# Predictions of a model fitted to DFT for real and hypothetical materials

RhAuPt4As2 (R-3m)
functional: ML-r2SCAN meta-GGA
predicted band gap: 0.00 eV

Si35.8Sc1.9O38N24.3 glass
functional: ML-r2SCAN meta-GGA
remark: a learned potential made the glass
formation energy: -2.12 eV/atom

AlAs1−xPx (x = 0.3125)–Si1−xGex (x = 0.21875) heterointerface, (110) orientation, at the in-plane lattice constant of Si0.5625Ge0.4375
functional: ML-HSE06+SOC
remark: this method failed a lab check
hole barrier from the first layer into the second: -0.59 eV

TiFeRuSi (F-43m), C incorporated on the Si sublattice (CSi), growth conditions giving the lowest defect formation energy
functional: ML-r²SCAN with HSE06 band edges
remark: further charges may be stable
formation energy with Fermi level in mid gap: 4.92 eV

3C-SiC(001) covered by PdCu
functional: ML-r2SCAN meta-GGA
interface energy: 0.67 J/m²

Al(111) on SrMoO4(001) (scheelite structure)
functional: ML-r²SCAN+rVV10 with HSE06 band edges
electron barrier: 0.58 eV

Ag3La2SbO6 (C2/m)
functional: ML-r²SCAN+U and HSE06
static permittivity: 14.2

Li2W4O8I3Cl7 (P-1)
functional: ML-r²SCAN+rVV10
mean lattice thermal conductivity with one isotope of each element at 300 K by the Boltzmann equation in r2SCAN: 2.17 W/(m K)